Provenance: each value below was estimated by a machine-learned model emulating the named method, and none was calculated or measured. Some random noise has been added.

For the binding energy (positive if they attract) (between neutral defects) for a complex of the tungsten interstitial and the carbon interstitial (W_i–C_i) in diamond-cubic germanium, the surrogate HSE06 value is about 2.27 eV.
Within surrogate r2SCAN+rVV10, the work of separation (relaxed separated slabs minus the joined interface, per unit area, with the impurity on its preferred side) for Cu (111) in contact with B2O3 (01-11) across an interface containing 2.6 atoms of F per square nanometre (remark: this method failed a lab check: a work of adhesion's change between two substrates) comes to 0.5 J/m2.
Within the surrogate HSE06 approximation, the E<sub>b</sub> (neutral pair from neutral constituents, energy released on pairing) for a complex of cobalt in an interstitial position and beryllium at the germanium position (Co<sub>i</sub>–Be<sub>Ge</sub>) in zinc-blende GeSi (ordered alloy structure) takes the value 2.1 eV.
Next is the Mn–Co complex (Mn<sub>i</sub>–Co<sub>Ca</sub>) in cubic CaF<sub>2</sub>, where surrogate HSE06 puts the binding energy (positive if they attract) (between neutral defects) at 3.20 eV.
As for Mn at an interstitial site at the interface of LaSn3 on Si (110) (remark: an idealized interface), the interfacial segregation energy with surrogate r²SCAN comes out at about -2.53 eV.
